{"formula": "V4Ag5Al", "sg": "No. 83", "xc": "ML-r²SCAN", "C12 [GPa]": 70}
{"formula": "TbMnSn2O8", "sg": "No. 14", "xc": "ML-r2SCAN+U", "crystal density [g/cm^3]": 6.78}